Surrogate-model predictions

{"formula": "rubidium iodide (100) on a bismuth indate (110) substrate", "xc": "ML-predicted r²SCAN+rVV10", "work of separation [J/m²]": 0.39}
{"formula": "Fd-3m SrPd2(110) on Fm-3m SrF2(110)", "xc": "ML-predicted r²SCAN+rVV10", "remark": "this method failed a lab check: work of separation", "work of separation [J/m²]": 0.78}